According to ML-r2SCAN+rVV10, the (11-20) Rb<sub>2</sub>BaSn<sub>2</sub>HgCl<sub>10</sub> surface (space group R3m, no. 160) (from the bulk band edges) has a CBM depth below vacuum of 3.8 eV.
At the ML-r2SCAN+rVV10 level, a (210) slab of In3LuSb4 (space group P-43m, no. 215) (from the bulk band edges) shows a CBM depth below vacuum of 4.0 eV.